Formula; Space group; Method; Remark; Result
Rh(111)/BP(110); -; ML-r2SCAN+rVV10; this method failed a lab check; interface separation energy 3.51 J/m2
amorphous Ni58Nb42 oxide; -; ML-r2SCAN with HSE06's shift; "a learned potential made the glass; this method failed a lab check"; estimated Tauc-plot optical bandgap 4.05 eV
BaPO2(AsO4); P21/c; ML-DFT (r2SCAN); -; electron effective mass 0.65 m₀
Ru3Pd on amorphous Al2O3; -; ML-DFT (r2SCAN); a learned potential made the glass; unrelaxed work of separation 1.30 J/m2